Output of a DFT surrogate for real and hypothetical materials (not calculations):

When V2LiO6 (space group I-4, tetragonal) is calculated with ML-r²SCAN+U, the estimated electronic band gap is 1.04 eV.

When GaCoCuO4 (space group Imma, orthorhombic) is calculated with ML-r²SCAN and HSE06, the optical dielectric constant is 4.90.

When GaCaF4 (space group P21/c, monoclinic) (absolute temperature 300 K) is calculated with ML-r²SCAN+U, the monoisotopic lattice thermal conductivity is 1.73 W/mK.

When a substitutional Te impurity at the O site (TeO) in AlAuCaO4 (space group P212121, orthorhombic) (under the most favorable growth conditions for the defect) is calculated with ML-r²SCAN with HSE06 band edges (remark: further charges may be stable), the defect formation energy with EF halfway between the VBM and CBM is 5.75 eV.

When La2Sn5 in contact with AlGaN2(0001) is calculated with ML-r2SCAN, the interface energy is 0.95 J/m^2.

We ran ML-r²SCAN with HSE06 band edges on W5Si3 in contact with Si(001) (remark: this method failed a lab check) and found that its Schottky barrier to the conduction band is 0.59 eV.

We ran ML-r²SCAN+U and HSE06 on Fe2MnLi3As2O9 (space group Pna21, orthorhombic) and found that its static dielectric constant ε0 is 9.4.

When the amorphous Al2O3–largely disordered Cu3Hf interface is calculated with ML-r2SCAN (remark: a learned potential made the glass; this method failed a lab check), the effective work function is 3.84 eV.